Approximate values from a learned model for known or invented materials (not simulated directly)

We ran ML-r2SCAN+rVV10 with HSE06 band edges on Pt3Sn(111) on CaMoO4(001) (scheelite structure) and found that its Schottky barrier Φ_n is 0.94 eV.
We ran ML-r2SCAN+rVV10 with HSE06 band edges on Rh(111) on top of GaPO4(01−12) and found that its Schottky barrier Φ_n is 2.70 eV.
We ran ML-r2SCAN+rVV10 with HSE06 band edges on Co(0001) on Li2CO3(001) (zabuyelite structure) and found that its Schottky barrier Φ_n is 4.28 eV.
We ran ML-r2SCAN+rVV10 with HSE06 band edges on TiN(001) on YAlO3(100) (orthorhombic perovskite structure) and found that its Schottky barrier Φ_n is 2.50 eV.
When Tl(0001) on top of CaZrO3(001) is calculated with ML-r2SCAN+rVV10 with HSE06 band edges, the Schottky barrier Φ_n is 1.81 eV.
When Li(110) on MgO(110) (rock salt structure) is calculated with ML-r2SCAN+rVV10 with HSE06 band edges, the Schottky barrier Φ_n is 2.11 eV.
When RuAl(110) on top of SrMoO4(001) is calculated with ML-r2SCAN+rVV10 with HSE06 band edges, the Schottky barrier Φ_n is 0.94 eV.
When Nb(110) on top of BiOCl(001) is calculated with ML-r2SCAN+rVV10 with HSE06 band edges, the Schottky barrier Φ_n is -0.09 eV.
When Cu3Au(111) on PbF2(111) (fluorite structure) is calculated with ML-r2SCAN+rVV10 with HSE06 band edges, the Schottky barrier Φ_n is 2.41 eV.
We ran ML-r2SCAN+rVV10 with HSE06 band edges on Sn(100) on BaO-ended BaTiO3(001) (cubic perovskite structure) and found that its Schottky barrier Φ_n is 1.17 eV.
We ran ML-r2SCAN+rVV10 with HSE06 band edges on Mo(110) on top of corundum-type In2O3(0001) and found that its Schottky barrier Φ_n is -0.71 eV.
When Nb(110) on top of Sn-terminated CaSnO3(010) is calculated with ML-r2SCAN+rVV10 with HSE06 band edges, the Schottky barrier Φ_n is 0.61 eV.